Predictions of a model fitted to DFT for materials that may not exist (not first-principles results).

monoclinic Ca3 Si4 Ti6 Zn11 in P2/m by ML-DFT-r2SCAN → mean interband ε″ (800–2500 nm) 34.2